Machine-learning estimates, not calculations

[ML-r2SCAN+rVV10] silver (111) on B-terminated zirconium diboride (0001) (aluminium diboride type) (remark: this method has passed no lab check, and failed one on pairs that react): interfacial work of separation = 2.91 J/m^2